Estimates, from a fitted model

For each compound: ML-estimated thermal conductivity [W/(m K)]; ML-estimated enthalpy of formation [eV per atom]; ML-estimated bulk modulus [GPa]
CsK2I3 1.2 -1.72 11.3
CdSnP0.2As1.8 2.9 -0.15 59
RbMgAg15Bi3F27 0.37 -1.69 56
Ba2ZnP2 (No. 36) 1.3 -1.05 43.1
Sm0.06Y0.94O0.7H1.6 2.7 -1.79 85
Zr0.5Ti0.5CoSb 12 -0.71 131
Ca0.96Cu0.04CO3 2.7 -2.46 75
Sr3N2 2.4 -0.70 61
Mg2Ge0.37Si0.63 (Fm-3m) 3.9 -0.29 54
Cu3SiP7 3.9 -0.22 92
SrMgSiO4 2.3 -3.34 100
AgPrTe2 0.9 -1.11 46.2
NbW7 120 -0.05 291
CaLu(SiO3)2 4.7 -3.50 126
CoHfO3 4.3 -2.76 182
GeAsSe3 1.6 -0.24 23.6
Al2Pd14Ga7 24 -0.70 162
Mg8SiSn3 3.8 -0.26 44.9
Cs3Zn4Sb2P2Br11 0.40 -1.09 13.5
GaSiAgTe4 1.1 -0.26 31.3
SnS1.17Se0.83 4.1 -0.49 31.8
LiYSe2 2.6 -1.93 42.3
BaAg2O2 1.1 -1.30 67
Ho3Te2S 11 -1.82 78
TiIn2 18 -0.23 82
Tm0.94Lu0.06As 4.2 -1.60 87
LiSnBi 18 -0.27 34.1
TiO3 4.9 -2.49 85
Ba2MnSiTe5 0.73 -1.09 29.3
Rb0.2Cs2.8Sb2Br9 0.30 -1.31 13.0
Sb5La3B6Se6O15 1.7 -2.07 40.3
MnNi10P3 5.8 -0.45 193